Neural-network predictions for real and hypothetical materials:

formula & functional & remark & conduction band offset of In$_{0.75}$Al$_{0.25}$As$_{0.75}$Sb$_{0.25}$ with respect to ZnS$_{0.0625}$Te$_{0.9375}$ [eV] \\
\hline
ZnS$_{0.0625}$Te$_{0.9375}$/In$_{0.75}$Al$_{0.25}$As$_{0.75}$Sb$_{0.25}$ grown on GaAs(110) & ML-HSE06 + spin-orbit coupling & this method failed a lab check & -0.8 \\